Rough figures, taken from calculations and perturbed at random

approximate HSE06 predicts that a nearest-neighbor pair of a vacancy on the O site and S in place of one O atom in monoclinic HfO2 (remark: a level of S_O–v_O may be missing) has a binding energy for all-neutral constituents of 0.62 eV.